P43212 Cu2S(102) on Cm ScAl3N4(010) [wurtzite (11-20)] by ML-r²SCAN+rVV10 with HSE06 band edges => VBO (film − the substrate) 1.41 eV
Fm-3m RbH(100) on P4mm BaTiO3(210), fit 3 by ML-r²SCAN+rVV10 (remark: this method failed a lab check) => work of interfacial separation 1.15 J m⁻²
triclinic K7NbPb21S17Tl in P-1, #2 by ML-r2SCAN => electronic dielectric permittivity ε_el (r2SCAN meta-GGA) 9.0
Ir in Ni at 750 K by ML-r2SCAN => grain boundary segregation free energy -0.21 eV
hexagonal ordered Zr0.5Ti0.5As in P-6m2, #187 by ML-r2SCAN => unscreened plasma frequency 2.54 eV
triclinic Co2O8P2Sr in P-1, #2, at T = 300 K by ML-r²SCAN+U => k_L (no isotope scattering) 2.01 W/mK
double-layer Sb2Se3 by ML-r²SCAN+rVV10 (remark: this method failed a lab check) => interlayer separation energy 0.302 J m⁻²
monoclinic CuSe4Ta2 in Pm, #6 by ML-r²SCAN+rVV10 => formation energy per atom -0.78 eV/atom
Sc2Pt/Ge(110) interface by ML-r²SCAN with HSE06 band edges (remark: this method failed a lab check) => Φ_Bn 0.45 eV
hexagonal Cl9Rb3V2 in P63/mmc, #194 by ML-r²SCAN+U+rVV10 and HSE06 => ε_s 6.25
Hf2CZn in P63/mmc, (10-10) surface by ML-RPBE => H adsorption energy (RPBE) -0.78 eV
triclinic Ca4Mg11Pd12Sr6 in P-1, #2 by ML-r2SCAN => predicted energy gap 0.00 eV
monoclinic Li2Na3O6Re in C2/m, #12 by ML-r²SCAN and HSE06 => ε_s 15.8
rhombohedral BaGeLi2Mg2Si in R3m, #160 by ML-r2SCAN => predicted energy gap 0.15 eV
amorphous La48Si47Sc5 oxide by ML-r2SCAN (remark: a learned potential made the glass) => formation energy -3.39 eV/atom
cubic C8Si7Th in F-43m, #216 by ML-r²SCAN+rVV10 => formation energy per atom -0.15 eV/atom